Properties predicted by machine learning for possibly hypothetical materials (not simulated directly)

formula; space group; system; theory; remark; result
RhGa on AlGaSb2(110); -; -; ML-DFT (r2SCAN); -; interfacial energy per unit area (γ_int) 0.5 J/m^2
Sr3(PaO4)2; P21/c, no. 14; -; ML-DFT (r2SCAN); without LO-TO splitting; highest phonon wavenumber at q = 0 (without LO–TO splitting) 703 cm⁻¹
CeZn(HSO3)2Br; P2/c; -; ML-DFT (r2SCAN); -; rigidity modulus 20 GPa
TaW2; Fmmm; Ta and W on each other's sites, charge: 0; ML-DFT (r2SCAN); -; site-exchange energy for two neighboring atoms 0.0 eV
(PO2)Y2F7; C2/c, no. 15; -; ML-hybrid DFT (HSE06); -; estimated bandgap 8.5 eV
Ba0.5Pb0.5Ti0.5Ge0.5O3/BaGe0.5Sn0.5O3 interface, (001) orientation, at the in-plane lattice constant of KTa0.5Sb0.5O3; -; -; an ML model of a dielectric-dependent hybrid with spin–orbit coupling; this method failed a lab check; conduction band discontinuity ΔEc (positive if higher in BaSn0.5Ge0.5O3) -2.5 eV
amorphous Hf–Nb–Al–O–N (26.3 at.% Hf, 6.7 at.% Nb, 2.5 at.% Al, 47.1 at.% O and 17.4 at.% N); -; -; ML-r²SCAN+rVV10; a learned potential made the glass; mass density (ρ) 8.6 g/cm³
Ca3Zn2Al4; C2/m; (131) surface; ML-DFT (r2SCAN); -; workfunction 3.5 eV